Estimated by a model fitted to DFT

SiS₂ (100) [Ibam]/Be₂C (111) [Fm-3m] interface
functional: ML-predicted r2SCAN+rVV10
work of separation: 0.3 J/m2

Pnma TiSi(001) on P63mc ZnS(10-10)
functional: ML-predicted r2SCAN+rVV10
remark: this method failed a lab check: work of separation
work of separation: 1.3 J/m2

P4/nmm LaCuOS(001) on Fd-3m Ge(110)
functional: ML-predicted r2SCAN+rVV10
work of separation: 1.5 J/m2

HfB₂ (11-20) [P6/mmm]/CdGeAs₂ (110) [I-42d] interface
functional: ML-predicted r2SCAN+rVV10
remark: this method failed a lab check: work of separation
work of separation: 2.2 J/m2

TaC (100) [Fm-3m]/AuZn (110) [Pm-3m] interface
functional: ML-predicted r2SCAN+rVV10
work of separation: 1.8 J/m2

CoPt (100) [P4/mmm]/Rh₂O₃ (100) [Pbcn] interface
functional: ML-predicted r2SCAN+rVV10
remark: this method failed a lab check: work of separation
work of separation: 2.8 J/m2

Hf₂S (0001) [P6₃/mmc]/MoC (11-20) [P-6m2] interface
functional: ML-predicted r2SCAN+rVV10
work of separation: 4.8 J/m2

Pm-3m Ti3InN(100) on P63/mmc MoSe2(0001)
functional: ML-predicted r2SCAN+rVV10
remark: this method failed a lab check: work of separation
work of separation: 1.2 J/m2

Sr (10-11) [P6₃/mmc]/Sr₂Sn (001) [Pnma] interface
functional: ML-predicted r2SCAN+rVV10
remark: this method failed a lab check: work of separation
work of separation: 0.7 J/m2

interface between Os (0001) and rock salt-type BaO (001)
functional: ML-predicted r2SCAN+rVV10
remark: this method failed a lab check: a work of adhesion's change between two substrates
work of separation: 0.9 J/m2

Ag₂O (100) [Pn-3m]/GdTaO₄ (11-1) [P2/c] interface
functional: ML-predicted r2SCAN+rVV10
work of separation: 1.2 J/m2

Ti₃Al (10-10) [P6₃/mmc]/Rh (100) [Fm-3m] interface
functional: ML-predicted r2SCAN+rVV10
work of separation: 5.9 J/m2

interface between Pb (001) and TaN (10−10) (tungsten carbide type)
functional: ML-predicted r2SCAN+rVV10
remark: this method has passed no lab check, and failed one on pairs that react
work of separation: 0.8 J/m2

Pt₃Ge (101) [I4/mcm]/Sb₂TeSe₂ (0001) [R3m] interface
functional: ML-predicted r2SCAN+rVV10
remark: this method failed a lab check: work of separation
work of separation: 0.9 J/m2

YZn (110) [Pm-3m]/Ti₉Se₂ (100) [Pbam] interface
functional: ML-predicted r2SCAN+rVV10
work of separation: 2.8 J/m2

P63/mmc CrSb(0001) on P21 HfZrO4(001) [ferroelectric hafnia (100)]
functional: ML-predicted r2SCAN+rVV10
remark: this method failed a lab check: work of separation
work of separation: 1.3 J/m2

AgAlSe₂ (101) [I-42d]/KAuO₂ (010) [Pmmm] interface
functional: ML-predicted r2SCAN+rVV10
work of separation: 0.3 J/m2

LaSn₃ (110) [Pm-3m]/InOF (011) [Fddd] interface
functional: ML-predicted r2SCAN+rVV10
remark: this method failed a lab check: work of separation
work of separation: 1.6 J/m2

Co (0001) [P6₃/mmc]/Ti₈C₅ (0001) [R-3m] interface
functional: ML-predicted r2SCAN+rVV10
work of separation: 4.9 J/m2

Ag (110) [Fm-3m]/Mo₃Ge (100) [Pm-3n] interface
functional: ML-predicted r2SCAN+rVV10
work of separation: 2.7 J/m2

CaWO₄ (001) [I4₁/a]/Sr₂Ta₂O₇ (010) [Cmcm] interface
functional: ML-predicted r2SCAN+rVV10
work of separation: 0.5 J/m2

V₂AlC (10-10) [P6₃/mmc]/CdGeAs₂ (110) [I-42d] interface
functional: ML-predicted r2SCAN+rVV10
remark: this method failed a lab check: work of separation
work of separation: 1.3 J/m2

MgO (100) [Fm-3m]/La₂O₂Se (01-11) [P-3m1] interface
functional: ML-predicted r2SCAN+rVV10
work of separation: 0.6 J/m2

Nb₂Se (001) [C2/m]/LaSn₃ (100) [Pm-3m] interface
functional: ML-predicted r2SCAN+rVV10
work of separation: 1.2 J/m2